# Output of a DFT surrogate for real and hypothetical materials (not calculations)

barium tungsten oxide (BaWO₄) (#15), (100) slab; ML-r2SCAN+U; γ_surf 0.45 J/m²
Ti₄SnRh₃(101) slab (#139); ML-r²SCAN; γ_surf 1.74 J/m²
ordered CdTe₀.₂₅S₀.₇₅(210) slab (#215); ML-r2SCAN+rVV10; γ_surf 0.66 J/m²
Nb₃Ni₂(114) slab (#139); ML-r²SCAN; γ_surf 2.44 J/m²
YSe₅(021) slab (#63); ML-r2SCAN+rVV10; γ_surf 0.21 J/m²
TbCu₄Al(100) slab (#216); ML-r²SCAN; γ_surf 1.63 J/m²
Li₂RaTe₂O₈(101̄) slab (#15); ML-r²SCAN; γ_surf 0.51 J/m²
YCr₂AsO₈(010) slab (#8); ML-r2SCAN+U; γ_surf 0.86 J/m²
K3Ba2TaO6 (C2/m), (001) surface; ML-r²SCAN; γ_surf 0.52 J/m²
Sc2HgSe4 (R-3m), (0001) surface; ML-r2SCAN+rVV10; γ_surf 0.14 J/m²
La₅AlSi₂O₁₃(110) slab (#6); ML-r²SCAN; γ_surf 1.10 J/m²
AgNb2Se4 (Cmce), (110) surface; ML-r²SCAN; γ_surf 0.53 J/m²
SrF2 (Pnma), (101) surface; ML-r²SCAN; γ_surf 0.62 J/m²
BaMgF4 (Cmc21), (110) surface; ML-r2SCAN+U; γ_surf 0.63 J/m²
Zr₉C₂N₄(011̄2) slab (#165); ML-r²SCAN; γ_surf 1.99 J/m²
Fe₂Mg₃(012) slab (#69); ML-r²SCAN; γ_surf 1.15 J/m²
LaV₂Cu₂PO₁₁(111) slab (#14); ML-r²SCAN; γ_surf 0.69 J/m²
YSBr(021) slab (#62); ML-r2SCAN+rVV10; γ_surf 0.47 J/m²
Co3As2Rh3 (R3m), (10-11) surface; ML-r²SCAN; γ_surf 1.49 J/m²
LiIr₂Rh(331) slab (#225); ML-r²SCAN; γ_surf 2.21 J/m²
MgSn16Se3O38 (Fmm2), (010) surface; ML-r²SCAN; γ_surf 0.98 J/m²
thallium arsenic selenide (Tl₃AsSe₃) (#160), (011̄2) slab; ML-r²SCAN; γ_surf 0.18 J/m²
ordered Ba₀.₅Ca₀.₅Zr₀.₀₆₂₅Ti₀.₉₃₇₅O₃(112) slab (#107); ML-r²SCAN; γ_surf 1.24 J/m²
PaRhIn₅(111) slab (#123); ML-r²SCAN; γ_surf 1.07 J/m²